Estimated by a model fitted to DFT

Calculations on orthorhombic Bi$_{2}$TeO$_{5}$(100) with a zinc-blende BeTe(100) overlayer with ML-r2SCAN+rVV10 yield an ideal work of separation of 1.03 J m⁻².
With ML-r2SCAN+rVV10, we obtain for Pm-3m VIr3(111) on P42/mnm SnO2(110) (remark: this method failed a lab check: work of separation) an ideal work of separation of 1.83 J m⁻².